Estimates, from a fitted model

Columns: ML-estimated Poisson's ratio; ML-estimated hardness [HV]; ML-estimated enthalpy of formation [eV/atom]; ML-estimated highest phonon frequency [cm^-1]; ML-estimated total thermal conductivity [W/(m K)]
Zn<sub>3</sub>Sc<sub>2</sub>Ge<sub>3</sub>O<sub>12</sub>, 0.31 1065 -2.47 820 4.32
Ti<sub>0.9</sub>S<sub>0.1</sub>, 0.29 485 -0.36 400 5.9
SrMn<sub>4</sub>Sb<sub>10</sub>Sn<sub>2</sub>, 0.25 235 -0.26 190 3.12
Fe<sub>2</sub>PdZn, 0.35 309 -0.18 240 29.4